Machine-learning estimates, not calculations

Calculations on a film of cubic platinum(100) on cubic Co2MnGe(110) with estimated r2SCAN+rVV10 yield a W_sep of 4.66 J/m2.
Calculations on a film of cubic niobium nitride (100) on tetragonal dimolybdenum nitride (101) with estimated r2SCAN+rVV10 yield a W_sep of 3.69 J/m2.
With estimated r2SCAN+rVV10, we obtain for a film of hexagonal samarium(0001) on cubic LaRu2(111) a W_sep of 2.49 J/m2.
Calculations on a film of rhombohedral ferric oxide (01-12) on rhombohedral MgPdF6(01-12) with estimated r2SCAN+rVV10 yield a W_sep of 0.88 J/m2.
Calculations on Fm-3m LaBi(100) on Pm-3m FeCo(110) with estimated r2SCAN+rVV10 yield a W_sep of 2.09 J/m2.
Calculations on a film of cubic lanthanum tristannide (110) on cubic lanthanum(111) with estimated r2SCAN+rVV10 yield a W_sep of 2.32 J/m2.
With estimated r2SCAN+rVV10, we obtain for a film of cubic ZrRh3(100) on cubic ceria(111) (remark: this method failed a lab check: work of separation) a W_sep of 2.31 J/m2.
With estimated r2SCAN+rVV10, we obtain for P-6m2 MoP(10-10) on Fm-3m PbS(110) (remark: this method failed a lab check: work of separation) a W_sep of 0.84 J/m2.